Values estimated by a neural network for possibly hypothetical materials

When W3Se5S(0 1 0) in Cmc21 is calculated with ML-RPBE, the OH adsorption energy (RPBE) is 0.8 eV.
When a nickel monoaluminide (110) contact to monolayer bismuth selenide is calculated with ML-r2SCAN+rVV10, the work of separation without relaxation is 1.6 J/m².
When Ni2AuF5 in P21 is calculated with ML-r2SCAN0, the estimated E_gap is 3.9 eV.
When MgMo12O23F28 in P-1 is calculated with ML-hybrid DFT (HSE06), the estimated E_gap is 4.0 eV.
When ordered Mg0.75Cd0.25Te in Pmn21 is calculated with ML-r2SCAN+rVV10, the modulus of rigidity (G) is 13 GPa.
When tungsten(100) (Pm-3n)/cubic germanium(111) is calculated with ML-r2SCAN+rVV10 (remark: this method failed a lab check), the separation work is 3.6 J/m².
When V_{Hf}× in Hf5Ge3 in I4/mcm (Hf-rich regime) is calculated with ML-DFT (r2SCAN), the formation enthalpy is 2.0 eV.
When F migration by the interstitial mechanism in Zn2TiF8 in C2/m (charge: -1, path: the easiest) is calculated with ML-r2SCAN on a learned potential's paths, the diffusion barrier is 0.3 eV.
When TiV6GaPt2 in P-42m is calculated with ML-DFT (PBEsol), the modulus of rigidity (G) is 90 GPa.
When Ba_{i} in ordered Ba1.5Sr1.5PF3 in Cm is calculated with ML-DD-RSH-CAM (remark: further charges may be stable), the trap level Et − Ev (+/0) is 2.7 eV.
When the In0.1875Ga0.8125N/In0.125Ga0.875N interface, pseudomorphic on GaN(0001) is calculated with ML-HSE06+SOC (remark: this method failed a lab check), the valence band offset (In0.1875Ga0.8125N relative to In0.125Ga0.875N) is 0.1 eV.
When Mg3In2Sn2Pd5Pt2 in P3m1 is calculated with ML-hybrid DFT (HSE06), the estimated E_gap is 0.0 eV.
We ran ML-r2SCAN+rVV10 on SrAg2Se2 in P-3m1 and found that its hole effective mass is 0.7 m₀.
We ran ML-r2SCAN+rVV10 on the (001) surface of BiInO3 in P21/m (from the bulk band edges) and found that its ionization potential is 5.7 eV.
We ran ML-r2SCAN+rVV10 on a-Si–Al–Zr–O (17.5 at.% Si, 9.4 at.% Al, 8 at.% Zr and 65.1 at.% O) (remark: a learned potential made the glass) and found that its Young's modulus is 87 GPa.
When the LaAl0.75Sc0.25O3/Ba0.5Sr0.5TiO3 interface, pseudomorphic on La0.5Bi0.5Al0.5Sc0.5O3(001) is calculated with an ML model of a dielectric-dependent hybrid+SOC (remark: this method failed a lab check), the valence band offset (LaAl0.75Sc0.25O3 relative to Ba0.5Sr0.5TiO3) is -0.2 eV.